Properties predicted by machine learning for real and hypothetical materials (not simulated directly).

With ML-r2SCAN, we obtain for U3Co4Si4 in Immm an E_coh of 5.45 eV per atom.